ML-r²SCAN+D3 gives glassy SiAsSbTeS (atomic ratio Si:As:Sb:Te:S = 13:33:9:21:24) (remark: a learned potential made the glass) an estimated electronic gap not counting tail states of 1.48 eV. ML-r2SCAN meta-GGA gives the (001) surface of Mg8Ir2Ag (C2/m) an E<sub>vac</sub> − E<sub>F</sub> of 3.43 eV. ML-r2SCAN meta-GGA gives YZn<sub>3</sub>Cu<sub>2</sub>Si<sub>4</sub>Ni<sub>18</sub>Au (P2<sub>1</sub>/m, monoclinic) an E<sub>f</sub> of -0.32 eV/atom. ML-r²SCAN+rVV10 gives a neutral Te vacancy in LiCaAgTe2 (I-4m2) (Te-rich) a ΔE<sub>f</sub> of 2.72 eV. ML-r²SCAN+rVV10 with HSE06 band edges gives As on Ga's site in In2Ga3As3S3 (P31m) (remark: further charges may be stable) a (0/1-) defect level above the top of the valence band of 1.49 eV. ML-r²SCAN+rVV10 predicts that a (310) slab of Rh<sub>4</sub>SnN<sub>2</sub> (I-42d, tetragonal) has a surface formation energy of 1.63 J/m2. ML-r²SCAN and r²SCAN+rVV10 gives BaPd<sub>2</sub>SiSe<sub>3</sub>S (P1, triclinic) a static relative permittivity of 14.4. an ML model of a dielectric-dependent hybrid + spin-orbit coupling predicts that the SrHfO<sub>3</sub>/LaScO<sub>3</sub> interface grown on BaGeO<sub>3</sub>(001) (remark: this method failed a lab check) has a valence-band offset (SrHfO<sub>3</sub> minus LaScO<sub>3</sub>) of -0.54 eV. ML-r2SCAN meta-GGA predicts that a (11-2) slab of VGeSi (C2/c, monoclinic) has an E<sub>vac</sub> − E<sub>F</sub> of 4.41 eV. ML-r²SCAN+rVV10 gives Na2MgSiSe4 (R3) a conduction-band effective mass of 0.41 m_e. ML-r2SCAN meta-GGA predicts that MgCl2 (Ibam) has a compression modulus of 11.8 GPa. ML-r2SCAN meta-GGA predicts that AlRuSbO<sub>6</sub> (P1, triclinic) has an estimated band-gap energy of 0.35 eV. ML-HSE06+D3 gives Al(CH<sub>4</sub>TeN<sub>2</sub>)(CH<sub>4</sub>PTe<sub>3</sub>N<sub>2</sub>)(CH<sub>5</sub>PTe<sub>3</sub>N<sub>2</sub>)<sub>2</sub>(TeH)<sub>2</sub> (P1, triclinic) an estimated band-gap energy of 1.24 eV. ML-r2SCAN meta-GGA predicts that NaMnCr<sub>3</sub>Co<sub>3</sub>S<sub>9</sub> (P-1, triclinic) has a shear elastic modulus of 38.5 GPa. ML-HSE06 + spin-orbit coupling predicts that the HgCdS (50% Hg)/In<sub>0.5625</sub>Al<sub>0.4375</sub>As<sub>0.9375</sub>P<sub>0.0625</sub> interface grown on InP(001) (remark: this method failed a lab check) has a conduction-band offset (In<sub>0.5625</sub>Al<sub>0.4375</sub>As<sub>0.9375</sub>P<sub>0.0625</sub> minus Hg<sub>0.5</sub>Cd<sub>0.5</sub>S) of 0.87 eV. ML-r²SCAN with HSE06's shift gives glassy Al–B–La–O–N (21.6 at.% Al, 20.2 at.% B, 3.1 at.% La, 30.3 at.% O and 24.8 at.% N) (remark: a learned potential made the glass; this method failed a lab check) an estimated Tauc-plot optical bandgap of 4.88 eV. ML-r2SCAN meta-GGA gives a neutral missing P atom in AlPO<sub>4</sub> (Imma, orthorhombic) (P-rich growth conditions) a ΔE<sub>f</sub> of 13.10 eV. ML-r2SCAN meta-GGA predicts that Mo<sub>2</sub>N/c-BN (001) has an interface energy of 3.18 J/m2. ML-r²SCAN+rVV10 with HSE06 band edges gives the Si<sub>2</sub>N<sub>2</sub>O (110)–Pt<sub>3</sub>Sn (111) interface an electron barrier height of 4.69 eV. ML-r2SCAN meta-GGA predicts that a (201) slab of ordered CrInTe<sub>1.5</sub>S<sub>1.5</sub> (Cmmm, orthorhombic) has a surface formation energy of 0.33 J/m2. ML-r2SCAN meta-GGA predicts that Na<sub>3</sub>Li<sub>9</sub>PaTa<sub>3</sub>O<sub>16</sub> (Pc, monoclinic) (T/K = 300) has a phonon thermal conductivity of the isotopically pure crystal of 2.27 W/(m K). ML-r2SCAN meta-GGA gives a neutral Si vacancy in DyCo2Si2 (I4/mmm) (Si-rich) a ΔE<sub>f</sub> of 3.75 eV. ML-r2SCAN meta-GGA predicts that melt-quenched amorphous FeCoPC (atomic ratio Fe:Co:P:C = 45:35:10:10) (remark: a learned potential made the glass; the modulus is about 15% above a fully relaxed glass's) has an elastic modulus of 158 GPa. ML-r2SCAN meta-GGA gives the Al–N antisite pair in Ti<sub>4</sub>Al<sub>3</sub>N (Pm-3m, cubic) (charge: 0) a total energy change on exchanging the positions of two nearby atoms of 3.79 eV. ML-r²SCAN with HSE06 band edges gives La at the Ca position in MgCa<sub>3</sub>O<sub>4</sub> (P-43m, cubic) (remark: further charges may be stable) a (1+/0) defect level above the top of the valence band of 4.68 eV. ML-r2SCAN meta-GGA predicts that a (0001) slab of Y<sub>4</sub>As<sub>2</sub>Se<sub>3</sub> (P-3m1, trigonal) has a surface formation energy of 0.03 J/m2. ML-HSE06 hybrid DFT predicts that K<sub>3</sub>SnBi<sub>3</sub> (Cm, monoclinic) has an estimated band-gap energy of 0.00 eV. ML-r2SCAN meta-GGA gives CdMn2UO6 (P-1) an electronic contribution to the dielectric constant of 5.44. ML-r²SCAN on a learned potential's paths predicts that Te vacancy (v<sub>Te</sub>) diffusion in La<sub>2</sub>Co<sub>2</sub>O<sub>3</sub>Te<sub>2</sub> (I4/mmm, tetragonal) (ion charge: 1, path: the easiest) has an E<sub>mig</sub> of 1.17 eV. ML-r²SCAN+rVV10 predicts that amorphous Ta83Ti17 oxide (remark: a learned potential made the glass) has an elastic modulus of 95 GPa. ML-HSE06 + spin-orbit coupling predicts that the HgZnTe (6.25% Hg)/InAs interface grown on GaSb(001) (remark: this method failed a lab check) has a valence-band offset (Hg<sub>0.0625</sub>Zn<sub>0.9375</sub>Te minus InAs) of -0.03 eV. ML-r2SCAN meta-GGA gives Na<sub>8</sub>PbO<sub>6</sub> (R-3, rhombohedral) (T/K = 300) a phonon thermal conductivity of the isotopically pure crystal of 3.03 W/(m K).